Surrogate-model predictions

With surrogate HSE06, we obtain for the K<sub>In</sub>–C<sub>i</sub> pair in c-In<sub>2</sub>O<sub>3</sub> an E<sub>b</sub> (positive = bound) for neutral defects of 5.28 eV.

With ML-estimated HSE06, we obtain for the Hf<sub>Al</sub>–S<sub>O</sub> pair in sapphire (Al<sub>2</sub>O<sub>3</sub>) an E<sub>b</sub> (positive = bound) for Hf<sub>Al</sub><sup>+</sup> + S<sub>O</sub><sup>4+</sup> -> (Hf<sub>Al</sub>-S<sub>O</sub>)<sup>5+</sup> of -1.2 eV.